Properties predicted by machine learning (not simulated directly)

1. barium strontium manganese oxide Ba7SrMn4O12 [Pm, no. 6], Ba vacancy hopping, ion charge: 2, path: the easiest: ML-HSE06 on a learned potential's paths diffusion barrier 1.22 eV